Estimates, from a fitted model

For each compound: ML-estimated band gap [electron volts]; ML-estimated thermal conductivity λ [W/(m K)]
Sc2Te0.3Se2.7: 1.12, 1.89
Na0.08K1.92O2: 3.20, 1.30
Cd0.59Zn0.5F0.5Se0.41: 1.92, 1.26
BaAl2S0.4O3.6: 5.18, 2.39
Al0.76Fe1.24O3: 2.18, 9.2
CuSb2S: 0.89, 2.13
MgGaAl0.9In0.1S4: 3.71, 1.89
Dy0.6Y0.4MnO3: 1.27, 2.45
N2OTi2: 1.50, 7.7
Co0.96Fe0.04B2O4: 4.01, 9.7
Er3Mg0.5Si0.95Ge0.05S7: 2.72, 1.09
Li2Zn0.9Hg0.1GeS4: 3.03, 2.91
BaCu2Ge0.05Sn0.95Se4 (P31): 1.65, 0.75
NiCuO2: 1.72, 10.9
CeCa3As3: 0.82, 1.85
Sr3Er2(PS4)4: 3.14, 1.01
PrGa0.85Ni0.15H6: 2.48, 2.34
Ca2ZrIrO6: 0.79, 3.26
AgSbTa2Se6: 0.68, 0.99
In3CuSnSe7: 1.05, 1.40
Cu1.6Zn1.25Sn0.735Si0.245Se4: 1.25, 2.10
Zn5Al4Se10: 3.11, 3.46
Rb1.4Na0.6O: 2.87, 1.24
Ba2Pd0.5Pt0.5O3: 1.33, 1.93